These calculated values have been blurred a little, so none is exact.

The approximate DFT-HSE06 functional places the E_mig for 3D diffusion for C diffusing interstitially in beryllium monoxide (P63mc, wurtzite, q = -2) at 1.5 eV.
System: ZrSeS on PtSeS; functional: approximate r2SCAN+rVV10 with HSE06 band edges; conduction band offset ΔEc (positive if lower in PtSeS): 0.0 eV.
This section concerns O diffusing interstitially in cadmium(II) telluride (F-43m, zinc-blende, q = -2) (remark: The lowest form's or the saddle's largest moves, in the smaller cell and then in HSE06, add up to over 0.8 Å, so HSE06's value is less sure), whose E_mig for 3D diffusion in approximate DFT-r2SCAN is about 1.4 eV.
According to approximate DFT-r2SCAN, the unrelaxed work of separation for a film of IrW on a-ZrO2 (remark: a learned potential made the glass) equals about 2.72 J/m2.
The table lists the approximate r2SCAN (Ansatz, relaxing) segregation energy per defect for a Σ3(112) boundary in copper with S and O occupying interstitial voids 1 and 2, respectively, and an additional O substituting for Cu at the compressed site as -0.65 eV.
If you need the p-SBH for the Nb3Ir/6H-SiC (0001) contact (remark: this method failed its lab check), approximate r2SCAN with HSE06 band edges gives 2.32 eV.
The approximate r2SCAN+rVV10 with HSE06 band edges functional places the valence band offset ΔEv (positive if lower in MoSe2) for a MoSe2/InSe van der Waals heterostructure (remark: this method failed a lab check: barrier for holes) at -1.31 eV.
In the approximate HSE06 with spin–orbit coupling description of the Si/Ge0.65625Si0.34375 interface grown on Si0.5Ge0.5(001), the valence band offset ΔEv (positive if lower in Si0.34375Ge0.65625) is -0.66 eV.
System: Zn on Ga's site next to a vacancy of Ga in β-Ga2O3 (C2/m) (remark: Zn_Ga–v_Ga(-3) may not be converged; Zn_Ga–v_Ga(-4) may not be converged; Zn_Ga–v_Ga can rearrange into a lower defect); functional: approximate DFT-HSE06; (-3/-4) transition level above the valence band: about 3.20 eV.
Note that the approximate r2SCAN (Ansatz, on a learned potential's structure, mesh ang: 48) segregation energy per defect for a Σ3(112) GB in W with Si segregated to the large-volume substitutional site is about -0.16 eV.
The short answer is that the approximate DFT-r2SCAN valence band offset ΔEv (positive if lower in GaAs) for the interface of AlAs on GaAs(001) is about -0.6 eV.
Going by approximate DFT-HSE06, the interface segregation energy E_seg with respect to bulk Ge for interstitial Cl at the Ge/Si0.25Ge0.75(001) interface (impurity sheet density 1.59×10¹⁴ cm⁻²) (remark: another sort of site lies lower; the alloy is an ordered stand-in) should be about -0.11 eV.
